crystal; symmetry; system; theory; remark; result
(001)-oriented FeSc₄ surface; #64; -; ML-GGA-PBEsol; -; surface formation energy 1.27 J m-2
Ir(111)/TaN-ended Ta₂N(112̄1) stack; -; -; ML-r2SCAN+rVV10; this method failed a lab check; interfacial cleavage energy 5.25 J m-2
Co3Ga4; R-3m; (10-1) surface; ML-r²SCAN; -; vacuum work function 4.48 eV
In₂La₄S₅Se₁₀Ti₃; #62; -; ML-HSE; -; estimated band gap Eg 1.29 eV
As₂BaCdMg; #156; carbon-on-arsenic substitution; ML-r2SCAN+rVV10 with HSE06 band edges; further charges may be stable; transition level ε(0/1−) measured from the VBM 0.17 eV
bilayer of LuSe₃; -; -; ML-r2SCAN+rVV10; this method failed a lab check; reversible work of separation per unit interface area 0.385 J m-2
TaN(100)/1L PtS₂ junction; -; -; ML-r2SCAN+rVV10 with HSE06 band edges; this method failed a lab check; n-SBH 1.13 eV
amorphous Ga40Sn31Zn18La11 oxide; -; -; ML-r²SCAN; a learned potential made the glass; dielectric constant κ (static) 14.5
I41/amd HfSiO4(100) on Pmc21 AlInN2(100) [wurtzite (11-20)]; -; -; ML-r2SCAN+rVV10; this method failed a lab check; work of separation (WoS) 1.60 J m-2
Pd alloyed with K (T = 400 K); -; -; ML-r²SCAN; -; grain boundary segregation free energy -1.03 eV
Zr2Mn3Al; P63/mmc; (0001) surface; ML-r²SCAN; -; vacuum work function 3.52 eV
O₂PbZr₂; #139; -; ML-r²SCAN; -; Drude plasma energy ħΩ_p 4.24 eV
InO₄V; #13; titanium-on-indium substitution, Δμ at the growth limit of lowest defect ΔHf; ML-r2SCAN with HSE06 band edges; further charges may be stable; formation energy (EF = Eg/2) -0.86 eV
a-Ag₄₃S₂₈Sb₂₁In₈; -; -; ML-r²SCAN; a learned potential made the glass; dielectric constant κ (static) 24.9
Al₂CrLa₆S₁₈Y₃; #1; -; ML-r2SCAN+rVV10; -; estimated band gap Eg 1.58 eV
a-HfO₂-SiO₂-TiO₂ (32 mol% SiO₂ and 24 mol% TiO₂, balance HfO₂); -; -; ML-r2SCAN with HSE06's shift; "a learned potential made the glass; this method failed a lab check"; estimated Tauc gap 4.41 eV
B₆RuY₂; #55; -; ML-r²SCAN; -; shear modulus μ 194 GPa
cubic AlP(110) grown on monoclinic BiVO₄(010); -; -; ML-r2SCAN+rVV10; this method failed a lab check; work of separation (WoS) 1.21 J m-2
Ni₂O₅Rh₂; #1; oxygen vacancy migration, ion charge: 2, path: the easiest; ML-r2SCAN+U on a learned potential's paths; -; diffusion energy barrier 1.54 eV
a-SiO₂-P₂O₅-In₂O₃ (molar ratio 79.5:15.1:5.4); -; -; ML-r²SCAN; a learned potential made the glass; dielectric constant κ (static) 4.62
interface of InAs₁₋ₓPₓ (x = 0.25) with In₀.₁₂₅Al₀.₈₇₅As₀.₁₂₅Sb₀.₈₇₅ on CdSe(001); -; -; ML-HSE06+SOC; this method failed a lab check; CBO (second layer − the first layer) 1.25 eV
Mg5ZnSn3; P63/mcm; -; ML-r²SCAN; -; Drude plasma energy ħΩ_p 4.42 eV
double perovskite La₂MgO₆Zr; -; -; ML-r2SCAN+U; -; shear modulus μ 78 GPa
AlAs₃O₆; #146; -; ML-r²SCAN; -; shear modulus μ 21.5 GPa
Sc3GaFe2Te3O18; P-1; -; ML-G0W0 with spin-orbit coupling; -; estimated band gap Eg 3.71 eV
bilayer of CoTe; -; -; ML-r2SCAN+rVV10; this method failed a lab check; reversible work of separation per unit interface area 0.368 J m-2
CoPd₅Si₂Sn₂Te₁₀; #155; -; ML-r²SCAN; -; shear modulus μ 27.0 GPa
(001)-oriented Co₁₄Rh surface; #136; -; ML-r²SCAN; -; vacuum work function 4.46 eV
amorphous Si79Te15Ti6 oxide; -; -; ML-r²SCAN; a learned potential made the glass; dielectric constant κ (static) 5.30
(112̄0)-oriented N₇Pb₂Sc₈ surface; #194; -; ML-r²SCAN; -; vacuum work function 3.14 eV
Ag₂P₂Sr; #139; neutral phosphorus monovacancy, P-rich; ML-r²SCAN; -; formation energy 0.80 eV
amorphous Al0.5Y0.5O1.29N0.14 on Si; -; -; ML-r2SCAN with hybrid band edges; "a learned potential made the glass; this method failed a lab check"; CBO (insulator minus the semiconductor) 1.63 eV